P4/mmm iron platinum (101)/P-3m1 Ba5Nb4O15(0001) interface by ML-r2SCAN+rVV10 (remark: this method failed a lab check) → interfacial work of separation 0.98 J/m²
P-4m2 Si3Ge(112) [diamond structure (110)]/Cmc2_1 Ag2GeS3(010) interface by ML-r2SCAN+rVV10 (remark: this method failed a lab check) → interfacial work of separation 1.76 J/m²